Crystal & Space group & System & Method & Remark & Result \\
\hline
As6Ba2PtS22Sn9 & P-1, #2 & Nb at the Pt position (Nb_{Pt}) & ML-HSE & further charges may be stable & (+/0) defect level above the top of the valence band 0.9 eV \\
As4In2MgSi & I-42m, #121 & - & ML-r²SCAN & - & estimated bandgap 1.1 eV \\
Pt3ScZn2 & P4/mmm, #123 & - & ML-r²SCAN & - & shear modulus μ 68 GPa \\
tetragonal LuVO4(100) on rhombohedral GaF3(0001) & - & - & ML-r2SCAN+rVV10 & this method failed a lab check & work of interfacial separation 1.7 J/m^2 \\
P-3m1 HfS2(0001) on P21/c Ba2TiO4(001) & - & - & ML-r2SCAN+rVV10 & this method failed a lab check & work of interfacial separation 0.3 J/m^2 \\
As4CdSi2Zn & I-4, #82 & Ag at the Cd position (Ag_{Cd}) & an ML model of the study of a defect (r2SCAN, against HSE06's band edges) & further charges may be stable & defect formation enthalpy at mid-gap E_F under the growth conditions most favourable to the defect 0.1 eV \\
Fe2HPt & I4mm, #107 & - & ML-r²SCAN & - & plasma frequency 5.1 eV \\
largely disordered Zr3Ca on amorphous HfO2 with 2 O/nm² between them & - & - & ML-r²SCAN & a learned potential made the glass; this method failed a lab check & effective work function 3.4 eV \\
K3Bi2I6Br3 & P-3m1 & - & ML-r2SCAN+rVV10 & - & m_e* 0.4 m_e \\
a-SnO2-In2O3-MgO (19.5 mol% MgO and 14.9 mol% In2O3, balance SnO2) & - & - & ML-r2SCAN+rVV10 & a learned potential made the glass & ΔE_form -1.9 eV per atom \\
InxAl1−xSb (x = 0.25)–CdSe heterointerface on a (001) In0.75Al0.25As substrate & - & - & ML-HSE06+SOC & this method failed a lab check & ΔE_v (In0.25Al0.75Sb relative to CdSe) 1.4 eV \\
CaI8Pb3 & R-3m, #166 & - & ML-r²SCAN & - & ion-clamped dielectric constant (r²SCAN) 5.0 \\
LiGaO2(100)–TiN(001) interface & - & - & ML-r2SCAN+rVV10 & this method failed a lab check & work of separation (WoS) 2.0 J/m^2 \\
ClTl & Cmcm, #63 & (111) facet, from the bulk band edges & ML-r2SCAN+rVV10 & - & ionization potential (IP) 5.9 eV \\
CdSe/InAs on InP(110) & - & - & ML-HSE06+SOC & this method failed a lab check & ΔE_v (CdSe relative to InAs) -0.9 eV \\
Cu2O9RuSr3 & Pm, #6 & - & ML-r²SCAN & - & ΔE_f -1.8 eV per atom \\
GaN/a-Ta0.6Er0.4O1.5 interface & - & - & ML-r2SCAN with hybrid band edges & a learned potential made the glass; this method failed a lab check; 4f levels left out & conduction band discontinuity (barrier for electrons) 1.4 eV \\
PtTe/6H-SiC(000-1) Schottky junction & - & - & ML-r2SCAN with HSE06 band edges & this method failed a lab check & electron Schottky barrier 1.3 eV \\
a-Al0.6Hf0.4OxNy (N/(N+O) = 0.17) & - & - & ML-r2SCAN with HSE06's shift & a learned potential made the glass; this method failed a lab check & estimated Tauc band gap 4.5 eV \\
DyO3Y & Ibca, #73 & O vacancy (V_{O}) diffusion, ion charge: -2, path: the easiest & ML-HSE06 on a learned potential's paths & - & activation energy for migration 1.0 eV \\
CdS1−xSex (x = 0.125)–InAs1−xPx (x = 0.4375) heterointerface on a (001) InP substrate & - & - & ML-HSE06+SOC & this method failed a lab check & ΔE_c (InAs0.5625P0.4375 relative to CdS0.875Se0.125) 0.0 eV \\
cubic RuS2(100) on cubic HoAs(100) & - & - & ML-r2SCAN+rVV10 & this method failed a lab check & work of interfacial separation 1.3 J/m^2 \\
Al0.4375Ga0.5625As/GaAs0.0625Sb0.9375 on InP(110) & - & - & ML-HSE06+SOC & this method failed a lab check & ΔE_c (GaAs0.0625Sb0.9375 relative to Al0.4375Ga0.5625As) 0.2 eV \\
As2PSrZr2 & P-3m1, #164 & - & ML-r²SCAN & - & B_0 92 GPa \\
SrTiF6 & P-31c & - & ML-r²SCAN & - & total (electronic + ionic) dielectric constant 7 \\
amorphous Cu75Si18Al7 & - & - & ML-r²SCAN & a learned potential made the glass & mass density (ρ) 7.4 g/cm3 \\
ScW3 & P4/mmm, #123 & - & ML-r²SCAN & - & shear modulus μ 84 GPa \\
a-Ge28In22Se50 & - & - & ML-r²SCAN & a learned potential made the glass & DC dielectric constant 23 \\
NTcTi & P4/mmm, #123 & (201) facet & ML-GGA-PBEsol & - & surface energy σ 2.5 J/m^2 \\
Br2Ti & P-3m1, #164 & - & ML-r2SCAN+U+rVV10 & - & effective mass of a hole (m*_h) 8 m_e \\
LaGe/Ge(110) Schottky junction & - & - & ML-r2SCAN with HSE06 band edges & this method failed a lab check & electron Schottky barrier 0.6 eV \\
Ga3LaPd & P2_1/m, #11 & (001) facet & ML-r²SCAN & - & electron work function 3.8 eV \\